Q: What does ML-r2SCAN+U give for WGaTi4Ba2O12 (P3m1, trigonal)?
A: The effective hole mass is 4.6 m0.

Task: estimate the ML-r2SCAN+rVV10 result for CdLi3AsSe (R-3m, rhombohedral).
Answer: effective hole mass 0.55 m0

Q: What does ML-r2SCAN+rVV10 give for InY2RbS4 (P1, triclinic)?
A: The effective hole mass is 0.76 m0.

Task: estimate the ML-r2SCAN result for Ta2CuO6 (Pmmm, orthorhombic).
Answer: effective hole mass 3.4 m0

Q: What does ML-r2SCAN give for YAgCl4 (I41md)?
A: The effective hole mass is 2.32 m0.

Task: estimate the ML-r2SCAN+rVV10 result for GaInTe5 (I-4, tetragonal).
Answer: effective hole mass 0.57 m0

Task: estimate the ML-r2SCAN+rVV10 result for C15H9Br3N2O4S (P-1, triclinic).
Answer: effective hole mass 7.4 m0

Q: What does ML-r2SCAN+rVV10 give for C14H19BrAs2 (P-1, triclinic)?
A: The effective hole mass is 7.9 m0.

Q: What does ML-r2SCAN give for BrLiF3 (C2/m, monoclinic)?
A: The effective hole mass is 4.2 m0.

Q: What does ML-HSE06 give for AcNaP2S7 (P-1, triclinic)?
A: The effective hole mass is 2.28 m0.

Q: What does ML-r2SCAN give for IrSr3O6 (Cmc21, orthorhombic)?
A: The effective hole mass is 8.4 m0.

Task: estimate the ML-HSE06 with spin-orbit coupling where it matters, averaged at 300 K, over all directions result for Ga4Na16GeTe12 (I23, cubic).
Answer: avg. mh* at the HSE06 level 1.71 m0

Q: What does ML-r2SCAN, averaged at 300 K, over all directions give for TlB3Se4 (I422, tetragonal)?
A: The avg. mh* is 0.78 m0.

Q: What does ML-r2SCAN+rVV10 give for Cs8I3Br5 (R-3m)?
A: The effective hole mass is 4.1 m0.

Task: estimate the ML-r2SCAN result for Ba(XeF2)5(PF6)2 (Fmmm).
Answer: effective hole mass 4.0 m0

Q: What does ML-r2SCAN+U give for Mn2OBr3 (Amm2)?
A: The effective hole mass is 1.84 m0.

Q: What does ML-r2SCAN give for LiBrHg2F8 (Cmmm, orthorhombic)?
A: The effective hole mass is 3.6 m0.

Q: What does ML-r2SCAN+rVV10 give for ZnCaRbBr5 (P-31m, trigonal)?
A: The effective hole mass is 3.9 m0.

Q: What does ML-r2SCAN+rVV10 give for ZnCdK2As2 (Ibam, orthorhombic)?
A: The effective hole mass is 0.60 m0.

Q: What does ML-r2SCAN give for NaLiRhF5 (C2/c)?
A: The effective hole mass is 6.9 m0.

Q: What does ML-r2SCAN give for GdRbK2F6 (P21/c, monoclinic)?
A: The effective hole mass is 30.4 m0.

Q: What does ML-r2SCAN give for Pu2FeBa3O9 (P-3m1, trigonal)?
A: The effective hole mass is 7.9 m0.

Q: What does ML-r2SCAN give for Cu2MgSiSe4 (I222, orthorhombic)?
A: The effective hole mass is 0.79 m0.

Q: What does ML-r2SCAN+rVV10 give for Sm(FO3)3·2H2O (P212121, orthorhombic)?
A: The effective hole mass is 28.3 m0.

Q: What does ML-r2SCAN give for HfSc2TeO8 (I-42m, tetragonal)?
A: The effective hole mass is 2.56 m0.

Task: estimate the ML-r2SCAN+rVV10 result for C6H8N2O2S2 (P21/c, monoclinic).
Answer: effective hole mass 5.2 m0

Q: What does ML-r2SCAN+rVV10 give for ReCs2Br6 (Fm-3m, cubic)?
A: The effective hole mass is 2.51 m0.

Task: estimate the ML-r2SCAN result for NbCuO4 (Pbcm, orthorhombic).
Answer: effective hole mass 1.98 m0

Task: estimate the ML-r2SCAN result for HoNaF4 (P-1, triclinic).
Answer: effective hole mass 9.7 m0

Task: estimate the ML-r2SCAN+rVV10 result for Sn6Ge7Br20Cl6 (P-1, triclinic).
Answer: effective hole mass 2.60 m0

Q: What does ML-r2SCAN give for NaAgF4 (I4/mcm)?
A: The effective hole mass is 4.4 m0.

Task: estimate the ML-r2SCAN result for Cs3Tl5As2PtO14 (C2/c, monoclinic).
Answer: effective hole mass 6.0 m0